Estimated by a model fitted to DFT

At the ML-predicted r2SCAN+rVV10 level, the bcc Li(110)/L12 ThRh3(110) interface shows a work of separation of 2.73 J/m².
According to ML-predicted r2SCAN+rVV10, the cubic YPd3(111)/fcc Pd(111) interface has a work of separation of 3.53 J/m².
At the ML-predicted r2SCAN+rVV10 level, Zn(0001) on top of BaO-terminated cubic perovskite-structured BaZrO3(001) (remark: this method failed a lab check: a work of adhesion's change between two substrates) shows a work of separation of 0.79 J/m².
At the ML-predicted r2SCAN+rVV10 level, the WC-type ZrTe(10-10)/rhombohedral BiI3(0001) interface (remark: this method failed a lab check: work of separation) shows a work of separation of 0.26 J/m².
At the ML-predicted r2SCAN+rVV10 level, Pm-3m YPd3(110) on Fm-3m Li2S(110) (remark: this method failed a lab check: work of separation) shows a work of separation of 1.64 J/m².
According to ML-predicted r2SCAN+rVV10, the orthorhombic CsS(011)/orthorhombic TlI(010) interface has a work of separation of 0.24 J/m².
At the ML-predicted r2SCAN+rVV10 level, the hexagonal Ti(0001)/cubic Mo3Si(100) interface shows a work of separation of 5.15 J/m².
According to ML-predicted r2SCAN+rVV10, Pa-3 PdSb2(111) on I4/mmm OsAl2(110) (remark: this method failed a lab check: work of separation) has a work of separation of 2.66 J/m².
According to ML-predicted r2SCAN+rVV10, the rhombohedral InGaZnO4(11-20)/rhombohedral Ca2PI(0001) interface has a work of separation of 0.34 J/m².
At the ML-predicted r2SCAN+rVV10 level, P-62m TaN(11-20) on Fm-3m PmPo(100) shows a work of separation of 1.82 J/m².
At the ML-predicted r2SCAN+rVV10 level, Au(111) on Si-ended Mo3Si(110) (A15 structure) (remark: this method has passed no lab check, and failed one on pairs that react) shows a work of separation of 2.59 J/m².
At the ML-predicted r2SCAN+rVV10 level, the anti-ThCr2Si2-type Gd2BiO2(001)/cubic TiNiSn(100) interface (remark: this method failed a lab check: work of separation) shows a work of separation of 2.24 J/m².